Machine-learning estimates, not calculations

1. zinc-blende SiGe, W at a site normally held by Ge and the Cu_i defect side by side, an ordered alloy: estimated HSE06 (remark: shallow levels aren't counted) 0/-1 level relative to the VBM 1.07 eV
2. silicon, Cd_Si-La_Si pair: estimated HSE06 (remark: shallow levels aren't counted) location of ε(+1/0) above the valence band edge 0.45 eV
3. CuAu-I ordered InGaAs2 [P-4m2], Ge on Ga's site next to Na on Ga's site, an ordered alloy: ML-predicted HSE06 (remark: shallow levels aren't counted) transition level above valence band (0/-1) 0.01 eV
4. wurtzite ZnO, substitutional F on the O site adjacent to La on the Zn sublattice: ML-HSE06 (remark: shallow levels aren't counted) +2/0 charge-state transition energy above the VBM 2.5 eV
5. fluorite CeO2, nearest-neighbor pair of an extra, interstitial Co atom and a W atom occupying a Ce site: ML-HSE06 (remark: shallow levels aren't counted) +4/+3 level, VBM-referenced 1.89 eV
6. α-quartz SiO2, interstitial Be next to interstitial Fe: surrogate HSE06 (remark: shallow levels aren't counted) E(+1/0) − E_VBM 5.25 eV
7. θ-Al2O3, Mo occupying one Al site and the P-on-Al substitution side by side: ML-HSE06 (remark: shallow levels aren't counted) ε(-1/-2) referenced to the valence band edge 5.68 eV
8. sinoite (Si2N2O), defect pair of a vanadium interstitial and an O antisite on the N site: ML-DFT-HSE06 (remark: shallow levels aren't counted) (0/-) CTL above the VBM 4.94 eV
9. zinc-blende GaP [F-43m], first-neighbour pair formed by substitutional Sc on the Ga site and an empty P lattice site: surrogate HSE06 (remark: shallow levels aren't counted) transition level above valence band (-2/-3) 2.11 eV
10. h-BN [P63/mmc], B on N's site next to Sr on B's site: ML-HSE06 (remark: shallow levels aren't counted) ε(0/-1) − E_V 3.42 eV
11. Hf0.5Zr0.5O2 in hafnia's polar orthorhombic form, with Hf and Zr in alternate (001) planes, Ge replacing a Hf atom next to a Sc atom occupying a Hf site: ML-HSE06 (remark: shallow levels aren't counted) -1/-3 thermodynamic level (from VBM) 4.35 eV
12. bixbyite Y2O3, Fe on the Y site paired with interstitial Li: estimated HSE06 (remark: shallow levels aren't counted) 0/-1 charge-state transition energy above the VBM 4.86 eV
13. 2H-WSe2 [P63/mmc], Mo on the W site beside K on the W site: ML-HSE06 (remark: shallow levels aren't counted) transition level for 0/-1 relative to the VBM 0.46 eV
14. hexagonal La2O3, Br on O's site next to Sn on La's site: surrogate HSE06 (remark: shallow levels aren't counted) position of the 0/-2 level above the VBM 4.55 eV
15. β-gallia, defect pair of a vanadium interstitial and an oxygen monovacancy: surrogate HSE06 (remark: shallow levels aren't counted) transition level above valence band (+2/+1) 3.04 eV
16. monoclinic HfO2 [P21/c], As-on-O substitution adjacent to Br at a site normally held by O: surrogate HSE06 (remark: shallow levels aren't counted) +2/0 thermodynamic level (from VBM) 2.41 eV
17. monoclinic ZrO2 [P21/c], single C atom replacing O adjacent to an extra Cu atom between lattice sites: ML-estimated HSE06 (remark: shallow levels aren't counted) position of the +5/+2 level above the VBM 2.63 eV
18. HfSiO4 [I41/amd], complex of a Fe_Hf substitution and Y on the Si site: ML-predicted HSE06 (remark: shallow levels aren't counted) transition level above valence band (+2/+1) 0.26 eV
19. wurtzite AlN, complex of arsenic substituting for nitrogen and sulfur replacing a nitrogen atom: surrogate HSE06 (remark: shallow levels aren't counted) ε(+2/+1) referenced to the valence band edge 0.98 eV
20. 4H-SiC, Sb_C-Ti_Si pair: ML-HSE06 (remark: shallow levels aren't counted) ε(+1/0) referenced to the valence band edge 2.39 eV
21. rutile SnO2, nearest-neighbor pair of Ga on the O site and a Ca_Sn substitution: estimated HSE06 (remark: shallow levels aren't counted) thermodynamic charge transition level (+3/+1) from the valence band 1.6 eV
22. rutile TiO2, P on O's site next to Se on O's site: estimated HSE06 (remark: shallow levels aren't counted) +7/+5 ionization level above the VBM 1.32 eV
23. cubic diamond (C), Fe_i interstitial beside a Cu_i interstitial: ML-estimated HSE06 (remark: shallow levels aren't counted) 0/-1 charge-state transition energy above the VBM 4.81 eV
24. rutile GeO2, In on Ge's site next to interstitial Cu: surrogate HSE06 (remark: shallow levels aren't counted) E(+1/0) − E_VBM 2.24 eV